Estimates for ideal, clean interfaces

According to surrogate r2SCAN+rVV10, Ru(0001) (P6$_3$/mmc)/BeS(110) (F$\bar{4}$3m) (remark: this method failed a lab check: work of separation) has a work of separation of 1.8 J/m².
At the surrogate r2SCAN+rVV10 level, Na(110) (Im$\bar{3}$m)/Pd$_3$S(001) (Cmcm) shows a work of separation of 1.7 J/m².
At the surrogate r2SCAN+rVV10 level, P6/mmm TiB2(10-12) on F-43m YNiSb(100) (remark: this method failed a lab check: work of separation) shows a work of separation of 3.1 J/m².
According to surrogate r2SCAN+rVV10, LuS(100) (Fm$\bar{3}$m)/YSi$_2$(001) (I4$_1$/amd) has a work of separation of 1.9 J/m².
According to surrogate r2SCAN+rVV10, RhSi(001) covered by Nb(110) (remark: this method has passed no lab check, and failed one on pairs that react) has a work of separation of 3.9 J/m².
According to surrogate r2SCAN+rVV10, WC(10$\bar{1}$0) (P$\bar{6}$m2)/Cu$_2$CdSnTe$_4$(103) (I$\bar{4}$2m) (remark: this method failed a lab check: work of separation) has a work of separation of 1.2 J/m².
At the surrogate r2SCAN+rVV10 level, P-6m2 LiPd(0001) on R-3m Sb2Te3(0001) (remark: this method failed a lab check: work of separation) shows a work of separation of 1.5 J/m².
At the surrogate r2SCAN+rVV10 level, Ag(110) (Fm$\bar{3}$m)/Zr$_5$Al$_3$C(10$\bar{1}$0) (P6$_3$/mcm) shows a work of separation of 2.5 J/m².